formula  theory  remark  result
InAs–In0.625Al0.125Ga0.25As heterointerface grown on AlAs0.375Sb0.625(110)  ML-HSE06 + spin-orbit coupling  this method failed a lab check  VBM of InAs relative to In0.625Al0.125Ga0.25As 0.1 eV
MgTe0.6875S0.3125–ZnTe0.3125S0.6875 heterointerface grown on Ge(110)  ML-HSE06 + spin-orbit coupling  this method failed a lab check  VBM of MgS0.3125Te0.6875 relative to ZnS0.6875Te0.3125 0.2 eV
Si0.8125Ge0.1875/Si0.84375Ge0.15625 on InP(001)  ML-HSE06 + spin-orbit coupling  this method failed a lab check  VBM of Si0.8125Ge0.1875 relative to Si0.84375Ge0.15625 0.0 eV
CdSe–AlSb0.5625As0.4375 heterointerface grown on GaSb(001)  ML-HSE06 + spin-orbit coupling  this method failed a lab check  VBM of CdSe relative to AlAs0.4375Sb0.5625 -1.0 eV
ZnSe–Ga0.125Al0.875As heterointerface grown on GaAs(110)  ML-HSE06 + spin-orbit coupling  this method failed a lab check  VBM of ZnSe relative to Al0.875Ga0.125As -0.6 eV
Ga0.1875Al0.8125As–Al0.8125Ga0.1875As0.75Sb0.25 heterointerface grown on GaAs(001)  ML-HSE06 + spin-orbit coupling  this method failed a lab check  VBM of Al0.8125Ga0.1875As relative to Al0.8125Ga0.1875As0.75Sb0.25 -0.5 eV
In0.3125Al0.6875As0.3125Sb0.6875–InP heterointerface grown on InP(001)  ML-HSE06 + spin-orbit coupling  this method failed a lab check  VBM of In0.3125Al0.6875As0.3125Sb0.6875 relative to InP 0.9 eV
ZnTe–Al0.375Ga0.625As0.375Sb0.625 heterointerface grown on InP(001)  ML-HSE06 + spin-orbit coupling  this method failed a lab check  VBM of ZnTe relative to Al0.375Ga0.625As0.375Sb0.625 -0.3 eV